Values estimated by a neural network for materials that may not exist:

Q: What does ML-r²SCAN give for the (111̄) surface of monoclinic KH₂Cl₃ (space group C2/c) (from the bulk band edges)?
A: The ionization potential is 7.52 eV.

Task: estimate the ML-r²SCAN result for monoclinic Pd₈As₂S (space group C2/m).
Answer: Drude plasma frequency 3.53 eV

Task: estimate the ML-HSE result for cubic AlBaRbH₆ (space group F4̄3m).
Answer: estimated energy gap 3.53 eV

Q: What does ML-r²SCAN give for monoclinic CsSb₃S₅ (space group P2₁/c)?
A: The ε_∞ is 7.28.

Q: What does ML-r²SCAN with hybrid band edges give for a-Ca₀.₇Al₀.₃O₁.₁₅ on 1L MoS₂ (remark: a learned potential made the glass; this method failed a lab check)?
A: The electron barrier height is 3.36 eV.

Q: What does ML-r²SCAN give for tetragonal CaPtIrTi (space group I4̄m2)?
A: The ΔH_f is -0.85 eV/atom.

Q: What does ML-r²SCAN give for monoclinic Au₁₆Ag₄Al₁₂TiLa₇ (space group Cm)?
A: The Drude plasma frequency is 2.67 eV.

Task: estimate the ML-HSE result for the (110) surface of orthorhombic IrSnAgS₄ (space group Imma) (from the bulk band edges).
Answer: ionization potential 5.86 eV

Task: estimate the ML-r²SCAN+rVV10 result for a-Si₀.₇₉Ge₀.₁₁Al₀.₁O₁.₉₅ (remark: a learned potential made the glass).
Answer: energy of formation -2.83 eV/atom

Q: What does ML-r²SCAN+rVV10 with HSE06 band edges give for S on Se's site in Ga2PoSe4 (space group I4/m) (in the growth that favours it most) (remark: further charges may be stable)?
A: The midgap formation energy is 0.12 eV.

Q: What does ML-HSE give for Hf2GeSiO8 (space group I-4)?
A: The low-frequency dielectric constant is 15.1.

Task: estimate the ML-r²SCAN result for a neutral O vacancy in ThTa2O7 (space group Imma) (O-rich).
Answer: E_form 5.77 eV

Task: estimate the ML-r²SCAN result for triclinic Y₂Sr₂Se₅ (space group P1̄).
Answer: ΔH_f -2.27 eV/atom

Task: estimate the ML model of the study of adsorption in HSE06+D4 (starting from r²SCAN's structures) result for the (001) surface of triclinic LaKSi (space group P1̄).
Answer: HSE06+D4 adsorption energy of hydrogen -0.36 eV

Q: What does ML-r²SCAN give for tetragonal Ni₉Re₇ (space group P4̄m2)?
A: The ΔH_f is 0.05 eV/atom.

Q: What does ML-r²SCAN+rVV10 with HSE06 band edges give for cubic LuRh₂ (111) on top of cubic MgAl₂O₄ (110) (remark: this method failed a lab check)?
A: The E_c − E_F at the interface is 2.84 eV.

Q: What does ML-r²SCAN+rVV10 give for Os (0001) in contact with rock salt-structured NaF (110) (remark: this method failed a lab check)?
A: The W_sep is 0.60 J m-2.

Q: What does ML-r²SCAN give for the (123) surface of orthorhombic Cd₅In₆Sr₃ (space group Immm)?
A: The surface energy γ is 0.62 J m-2.

Task: estimate the ML-r²SCAN result for a-Ta₀.₆₅Hf₀.₂₃La₀.₁₂O₂.₂₆₅ (remark: a learned potential made the glass).
Answer: dielectric constant κ (static) 19.1

Q: What does ML-HSE give for a nitrogen-for-oxygen substitution in monoclinic Al₁₄Mg₃O₂₄ (space group Cm) (remark: further charges may be stable)?
A: The (-/0) level relative to the valence band maximum is 1.58 eV.

Task: estimate the ML-r²SCAN+rVV10 with HSE06 band edges result for a fluorine-for-selenium substitution in triclinic LuSiGe₂Sb₂Se₉ (space group P1̄) (growth conditions most conducive to defect formation) (remark: further charges may be stable).
Answer: midgap formation energy 0.92 eV

Q: What does ML-r²SCAN give for Ti6TaSn (space group Amm2)?
A: The Drude plasma frequency is 2.00 eV.

Q: What does an ML model of a dielectric-dependent hybrid + SOC give for the interface of Sr₀.₅Pb₀.₅Zr₀.₅Hf₀.₅O₃ with KTaO₃ on a (001) PbHfO₃ substrate (remark: this method failed a lab check)?
A: The valence band lineup (first layer measured from the second layer) is 0.72 eV.

Task: estimate the ML-r²SCAN result for the (111) surface of cubic Al₃Rh₃Ge₄ (space group Im3̄m).
Answer: vacuum work function 4.46 eV